amorphous As72Mg28 oxide was studied in ML-HSE (remark: a learned potential made the glass), where its predicted Eg including tail states equals 4.42 eV.
a-Si0.4La0.35Al0.25O1.24N0.31 was studied in ML-HSE (remark: a learned potential made the glass), where its predicted Eg including tail states equals 4.40 eV.
Within ML-HSE, amorphous N51Mg40Y9 oxynitride with 23% N (remark: a learned potential made the glass) is found to have a predicted Eg including tail states of 4.03 eV.
Within ML-r2SCAN+D3, a-S89Sb11 (remark: a learned potential made the glass) is found to have a predicted gap without tail states of 1.95 eV.
a-Ge48Si45Te7 was studied in ML-r2SCAN+D3 (remark: a learned potential made the glass), where its predicted gap without tail states equals 1.47 eV.
amorphous Si50La48Ti2 oxynitride with 40% N was studied in ML-r²SCAN (remark: a learned potential made the glass), where its predicted Eg including tail states equals 2.91 eV.
Within ML-r²SCAN, amorphous Si60Al26Mn14 oxynitride with 10% N (remark: a learned potential made the glass) is found to have a predicted Eg including tail states of 3.02 eV.
Within ML-HSE, a-SiO2-Ta2O5-Y2O3 (molar ratio 81:11.9:7.1) (remark: a learned potential made the glass) is found to have a predicted Eg including tail states of 5.27 eV.